# Surrogate-model predictions for real and hypothetical materials (not simulated directly)

ML-r2SCAN run on MnSiZn11 (space group C2/m, No. 12) finished: intraband plasma frequency = 4.0 eV
ML-r2SCAN run on HoHfGe (space group P4/nmm, No. 129) finished: intraband plasma frequency = 3.2 eV
ML-r2SCAN run on ZrNbSi2 (space group P2_1/m, No. 11) finished: intraband plasma frequency = 3.9 eV
ML-r2SCAN run on Au2IrGa8 (space group C2/m, No. 12) finished: intraband plasma frequency = 4.8 eV
ML-r2SCAN run on CoFeP (space group Pnma, No. 62) finished: intraband plasma frequency = 2.0 eV
ML-r2SCAN run on Sm3ThP4 (space group Cmmm, No. 65) finished: intraband plasma frequency = 3.7 eV
ML-r2SCAN run on SmRh6Ge4 (space group C2/m, No. 12) finished: intraband plasma frequency = 2.9 eV
ML-r2SCAN run on Ta6NbIr (space group Cmmm, No. 65) finished: intraband plasma frequency = 5.6 eV
ML-r2SCAN run on SrLa2Rh (space group R3m, No. 160) finished: intraband plasma frequency = 2.4 eV
ML-r2SCAN run on Mg2PdAu3Ge4 (space group P4mm, No. 99) finished: intraband plasma frequency = 5.5 eV
ML-r2SCAN run on NaTi16Si4Sb3 (space group P-4m2, No. 115) finished: intraband plasma frequency = 1.9 eV
ML-r2SCAN run on LiV3SbTe12Pd11 (space group P6_3mc, No. 186) finished: intraband plasma frequency = 1.4 eV
ML-r2SCAN run on Ti3AlB8 (space group P6/mmm, No. 191) finished: intraband plasma frequency = 4.0 eV
ML-r2SCAN run on HfV2Ni9 (space group P4/mmm) finished: intraband plasma frequency = 2.5 eV
ML-r2SCAN run on La2TiNbInPd (space group R3m) finished: intraband plasma frequency = 2.5 eV
ML-r2SCAN run on Pd6CuGa2 (space group P42/mnm) finished: intraband plasma frequency = 4.9 eV
ML-r2SCAN run on Li4ThPt2 (space group P4_2/mnm, No. 136) finished: intraband plasma frequency = 3.4 eV
ML-r2SCAN+rVV10 run on Co3MnSe4 (space group P-1, No. 2) finished: intraband plasma frequency = 1.0 eV
ML-r2SCAN run on Sr3Cu6Ir5Ru (space group P-4, No. 81) finished: intraband plasma frequency = 2.5 eV
ML-r2SCAN, from the Fermi surface run on LiBe (space group Pm-3m, No. 221) finished: average plasma frequency ωp = 7.9 eV
ML-r2SCAN run on CaAg4Pd4 (space group I4/mmm, No. 139) finished: intraband plasma frequency = 5.2 eV
ML-r2SCAN run on SrPd (space group Cmcm, No. 63) finished: intraband plasma frequency = 1.6 eV
ML-r2SCAN run on Co3NiAlGe3 (space group R3, No. 146) finished: intraband plasma frequency = 1.3 eV
ML-r2SCAN+rVV10 run on Fr2Pu3S6 (space group C2/m, No. 12) finished: intraband plasma frequency = 0.5 eV